Surrogate-model predictions

| crystal | space group | case | method | result |
|---|---|---|---|---|
| zinc-blende GaAs | F-43m | Al on Ga's site next to O on As's site | estimated HSE06 | binding energy associated with Al_Ga(0) + O_As(+1) → Al_Ga–O_As(+1) 0.4 eV |
| zinc-blende SiGe | - | H_i interstitial beside Sb at a Si site, an ordered alloy | ML-predicted HSE06 | energy released by the reaction Sb_Si(+1) + H_i(+1) → Sb_Si–H_i(+2) -0.32 eV |
| diamond-cubic Ge | Fd-3m | nearest-neighbour configuration of a single N interstitial and a single Ga atom replacing Ge | ML-estimated HSE06 | equilibrium binding energy at mid-gap 0.65 eV |
| rutile GeO2 | - | 1NN complex of one Cl atom in an interstitial position with the N_O substitutional defect | estimated HSE06 | neutral complex dissociation energy 3 eV |
| monoclinic HfO2 | - | As_Hf-C_i complex | ML-HSE06 | binding energy (positive if they attract) (As_Hf(-3) + C_i(-2) → As_Hf–C_i(-5)) 0.04 eV |
| wurtzite ZnO | - | Ag on Zn's site next to interstitial Co | surrogate HSE06 | binding energy of the complex formed via Ag_Zn(-1) + Co_i(+2) → Ag_Zn–Co_i(+1) 1.53 eV |
| bixbyite In2O3 | Ia-3 | Zn on In's site next to interstitial Cu | ML-HSE06 | defect-pair binding energy for Zn_In(-1) + Cu_i(+1) → Zn_In–Cu_i(0) 0.98 eV |
| wurtzite GaN | P63mc | substitutional Nb on the Ga sublattice paired with an extra, interstitial Be atom | estimated HSE06 | binding energy (Fermi level at mid-gap) -1.05 eV |
| α-Al2O3 | - | substitutional Mn on the Al site as a nearest neighbour of F occupying one O site | ML-predicted HSE06 | binding energy (positive if they attract) (Fermi level at the conduction band's bottom) 1.21 eV |
| zinc-blende GaP | F-43m | 1NN complex of B at a site normally held by Ga with a single Se atom replacing P | ML-predicted HSE06 | binding energy (positive if they attract) (B_Ga(0) + Se_P(+1) → B_Ga–Se_P(+1)) -0.02 eV |
| wurtzite AlN | - | Mn_i defect next to substitutional C on the N site | ML-estimated HSE06 | binding energy for C_N(-1) + Mn_i(+2) → C_N–Mn_i(+1) 2.35 eV |
| m-ZrO2 | - | F on the O sublattice next to substitutional As on the O site | surrogate HSE06 | energy lowering upon pairing, As_O(+2) + F_O(+1) → As_O–F_O(+3) -0.04 eV |
| alpha-quartz SiO2 | - | Sc_Si substitutional defect paired with O at an interstitial site at nearest-neighbour distance | ML-predicted HSE06 | binding energy for Sc_Si(-1) + O_i(-1) → Sc_Si–O_i(-2) -0.43 eV |
| antiferrodistortive SrTiO3 | - | nearest-neighbor pair of a Ca atom occupying a Sr site and Ba in place of one Ti atom | ML-HSE06 | complex binding energy with E_F at mid-gap 0.08 eV |
| rock-salt MgO | - | nearest-neighbour pair of the Sn-on-Mg substitution and C occupying one Mg site | ML-predicted HSE06 | equilibrium binding energy at the conduction band's bottom 2.7 eV |
| zircon, ZrSiO4 | - | Nb substituting for Si as a nearest neighbour of one N atom in place of a host O atom | ML-HSE06 | binding energy associated with N_O(+1) + Nb_Si(+1) → N_O–Nb_Si(+2) 0 eV |